# Predictions of a model fitted to DFT for materials that may not exist

Cu2MnCoIr2Al2 (space group P-4m2)
functional: ML-DFT-r2SCAN
bulk modulus K: 193 GPa

CsBiGeO4 (space group P21/m)
functional: ML-r2SCAN+rVV10
bulk modulus K: 30.0 GPa

AlZn2Au2 (space group C2/m)
functional: ML-DFT-r2SCAN
bulk modulus K: 114 GPa

Zr2TeO7 (space group P21/c)
functional: ML-DFT-r2SCAN
bulk modulus K: 125 GPa

KCuGaF6 (space group P-31m)
functional: ML-DFT-r2SCAN
bulk modulus K: 42.7 GPa

ZrWO4 (space group P2/c)
functional: ML-r2SCAN+U
bulk modulus K: 213 GPa

HfThCu2GeI12 (space group Amm2)
functional: ML-r2SCAN+rVV10
bulk modulus K: 14.5 GPa

Ta6Ru5Zn (space group Immm)
functional: ML-DFT-r2SCAN
bulk modulus K: 253 GPa

CuZn3InS5 (space group C2221)
functional: ML-r2SCAN+rVV10
bulk modulus K: 80 GPa

V8Mn (space group I4/mmm)
functional: ML-DFT-r2SCAN
bulk modulus K: 145 GPa

MgTaFeRu (space group F-43m)
functional: ML-DFT-r2SCAN
bulk modulus K: 158 GPa

TlCu3Al6SiTe13 (space group P1)
functional: ML-r2SCAN+rVV10
bulk modulus K: 33.8 GPa